ML-r2SCAN with HSE06 band edges predicts that Ag on Be's site in Ag4BeSi2S7 (I4/mmm) (in the growth that favours it most) (remark: further charges may be stable) has a formation energy with Fermi level in mid gap of -0.23 eV.
ML-DFT-r2SCAN predicts that NbPtSi on 4H-SiC(0001) has an interface energy of 1.99 J/m².